Estimated by a model fitted to DFT

* Ge, B_Ge–Be_i pair: ML-HSE (remark: shallow levels aren't counted) (+/-) defect level above the top of the valence band 0.56 eV
* InGaZnO4 [P2/m], Ba on Zn's site next to a vacancy of In, an ordered alloy: estimated HSE (remark: shallow levels aren't counted) (+/0) defect level above the top of the valence band 1.01 eV
* ZrSiO4 [I41/amd], Al_Si–In_Si pair: estimated HSE (remark: shallow levels aren't counted) (+/0) defect level above the top of the valence band 0.29 eV
* beta-Si3N4 [P63/m], Mg_Si–Sr_Si pair: estimated HSE (remark: shallow levels aren't counted) (-/2-) defect level above the top of the valence band 1.76 eV
* 4H-SiC [P63mc], Si_C–Vac_C pair: ML-estimated HSE (remark: shallow levels aren't counted) (-/2-) defect level above the top of the valence band 2.74 eV
* ZnTe, Na_Zn–F_i pair: ML-predicted HSE (remark: shallow levels aren't counted) (-/2-) defect level above the top of the valence band 0.6 eV
* cubic Y2O3 [Ia-3], Ga on Y's site next to Ga on Y's site: ML-estimated HSE (remark: shallow levels aren't counted) (2-/3-) defect level above the top of the valence band 5.59 eV
* tetragonal rutile SnO2, Ga_Sn–Hf_Sn pair: ML-estimated HSE (remark: shallow levels aren't counted) (+/0) defect level above the top of the valence band 0.38 eV
* BN [F-43m], Mg on B's site next to interstitial vanadium (V, which isn't a vacancy): surrogate HSE (remark: shallow levels aren't counted) (2+/+) defect level above the top of the valence band 2.03 eV
* baddeleyite-type HfO2, Fe_Hf–Mg_Hf pair: surrogate HSE (remark: shallow levels aren't counted) (0/-) defect level above the top of the valence band 1.13 eV
* ceria (CeO2) [Fm-3m], Y_Ce–H_i pair: ML-predicted HSE (remark: shallow levels aren't counted) (+/0) defect level above the top of the valence band 0.58 eV
* Si, Ag_Si–Li_i pair: ML-estimated HSE (remark: shallow levels aren't counted) (0/-) defect level above the top of the valence band 0.77 eV